Every entry in this file is a machine-learned estimate of what the listed functional would return, not a calculated or measured result. Some random noise has been added.

The interfacial work of separation (both surfaces relaxed, impurity retained by the one that binds it more strongly) for the interface between Sr(111) and C-ended tungsten carbide-type WC(0001) containing 9.4 atoms of B per square nanometre (remark: not checked against measurements), according to ML-estimated r2SCAN, is 2.2 J/m².
Checked the ML-estimated r2SCAN work of separation (relaxed separated slabs minus the joined interface, per unit area, with the impurity on its preferred side) for Sn(100) deposited over an amount of S equivalent to 1.17 ML on B-ended ScB2(11-21) (aluminium diboride structure) (remark: not checked against measurements) and got about 0.6 J/m2.
For the NiAl(110)/rhombohedral perovskite-type LaAlO3(10-10) interface with O at 0.25 monolayer coverage (remark: this method failed a lab check: a work of adhesion's change between two substrates), the film-substrate work of separation (including relaxation, with the impurity remaining on the surface where it is more stable) at the ML-estimated r2SCAN+rVV10 level of theory is 1.14 J/m2.
The impurity-modified work of separation obtained with ML-estimated r2SCAN+rVV10 for the Ir(111)/delafossite-type PtCoO2(01-12) junction incorporating S impurities at 8.7e14 cm⁻² (remark: this method has passed no lab check, and failed one on pairs that react) is 1.3 J/m².
The ML-estimated r2SCAN relaxed work of separation for a film of Ta(110) on polar orthorhombic hafnia-type HfO2(110) with a sheet density of 1.1e15 B atoms per cm² at the interface (remark: not checked against measurements) is 1.41 J/m2.
When the interface between Nb(110) and Ta-ended tungsten carbide-type TaN(0001) containing 11.4 atoms/nm² of N (remark: this method has passed no lab check, and failed one on pairs that react) is treated with ML-estimated r2SCAN+rVV10, the relaxed work of separation (impurity left on the energetically preferred surface) is 4.97 J/m².
ML-estimated r2SCAN relaxed adhesion energy (work per area to split the interface, minimized over which surface keeps the impurity) for the NiAl(110)-on-anti-CdI2-type Ta2C(01-12) interface carrying N at a coverage of 0.58 ML (remark: not checked against measurements): about 2.2 J/m².
Density functional theory with ML-estimated r2SCAN puts the work of separation for Sn(100)/Ni2Si(210) (Co2Si structure) with H impurities at 1.3e15 cm⁻² between film and substrate (remark: not checked against measurements) at 0.2 J/m2.
Density functional theory with ML-estimated r2SCAN+rVV10 puts the relaxed work of separation (impurity left on the energetically preferred surface) for an interface holding H at 8.7 atoms per nm² between In(101) and TaSi2(11-21) (C40 structure) (remark: this method has passed no lab check, and failed one on pairs that react) at 1.2 J/m2.
For a layer of Mo(110) on a substrate of rock salt-type LiF(001) with S at 7.9 atoms per nm² sandwiched between them (remark: this method failed a lab check: a work of adhesion's change between two substrates), the interfacial work of separation (both surfaces relaxed, impurity retained by the one that binds it more strongly) at the ML-estimated r2SCAN+rVV10 level of theory is 0.3 J/m2.
The relaxed work of separation (cost per unit area of detaching the film, with the impurity on the more favourable face) obtained with ML-estimated r2SCAN for the Ag(001)/rutile-type SnO2(110) interface after the addition of 4.7 atoms of H per square nanometre (remark: not checked against measurements) is 0.3 J/m2.
For the Au(111)/Co2Si-type Ni2Si(210) junction incorporating an amount of Mn equivalent to 0.56 ML (remark: not checked against measurements), the relaxed work of adhesion expected from ML-estimated r2SCAN is 2.72 J/m².
The short answer is that the ML-estimated r2SCAN+rVV10 relaxed adhesion energy (work per area to split the interface, minimized over which surface keeps the impurity) for the Co(0001)-on-Ti-ended tetragonal perovskite-type PbTiO3(100) interface carrying 1/2 ML of C (remark: this method failed a lab check: a work of adhesion's change between two substrates) is about 1.0 J/m2.
For Sc(0001) bonded to In2O3(110) (bixbyite structure) with a sheet density of 5.5e14 C atoms per cm² in between (remark: not checked against measurements), the ML-estimated r2SCAN relaxed adhesion energy (work per area to split the interface, minimized over which surface keeps the impurity) is 5.3 J/m².
For Ir(111) on ZnTiO3(0001) (ilmenite structure) with a sheet density of 6.8e14 C atoms per cm² where the two meet (remark: not checked against measurements), the ML-estimated r2SCAN relaxed separation energy per unit area is 0.8 J/m².
What does ML-estimated r2SCAN give for the relaxed work of separation of a film of Bi(0001) on Al-ended V2AlC(0001) (211 MAX structure) with 11.3 atoms/nm² of S at the interface (remark: not checked against measurements)? about 0.3 J/m2.
